Machine-learning estimates, not calculations

formula, space group, system, theory, remark, result
4H-silicon carbide, -, Be–Sb defect pair (Be_i–Sb_Si), ML-predicted HSE06 hybrid DFT, -, binding energy (positive if they attract) (Sb_Si(+1) + Be_i(0) → Sb_Si–Be_i(+1)) 0.27 eV
zinc-blende SiGe, F-43m, "vacancy of Ge next to interstitial Mn, an ordered alloy", estimated HSE06 hybrid DFT, shallow levels aren't counted, transition level below conduction band (-1/-2) 0.02 eV
beta-silicon nitride, -, Sn–Hf defect pair (Sn_Si–Hf_Si), estimated HSE06 hybrid DFT, -, binding energy (positive if they attract) (Hf_Si(0) + Sn_Si(-2) → Hf_Si–Sn_Si(-2)) 0.48 eV
monoclinic zirconium dioxide, -, In–Ge defect pair (In_Zr–Ge_Zr), ML-predicted HSE06 hybrid DFT, -, binding energy (positive if they attract) (Fermi level at mid-gap) 0.2 eV
diamond-cubic germanium, -, N–Mn defect pair (N_i–Mn_i), ML-HSE06 hybrid DFT, -, binding energy (positive if they attract) (Fermi level at mid-gap) 1.68 eV
2H-tungsten diselenide, P6_3/mmc, K–vacancy defect pair (K_i–V_Se), estimated HSE06 hybrid DFT, shallow levels aren't counted, transition level above valence band (+1/0) 0.7 eV
ZB gallium arsenide, -, Nb–Cu defect pair (Nb_Ga–Cu_Ga), estimated HSE06 hybrid DFT, -, binding energy (positive if they attract) (Cu_Ga(-2) + Nb_Ga(+1) → Cu_Ga–Nb_Ga(-1)) 0.67 eV
SrTiO3, I4/mcm, "F migration by the vacancy mechanism, tetragonal, on O's site, paired with a vacancy of O, charge +3", ML-HSE06 hybrid DFT, -, migration barrier 0.66 eV